Surrogate-model predictions

* c-In2O3, selenium–iron defect pair (Se_O–Fe_i): surrogate hybrid DFT (HSE06) binding energy for Fermi energy at mid-gap (energy released on pairing) 0.21 eV
* rutile GeO2, gallium–chromium defect pair (Ga_Ge–Cr_i): ML-predicted hybrid DFT (HSE06) binding energy for Fermi energy at the valence band edge (energy released on pairing) 1.31 eV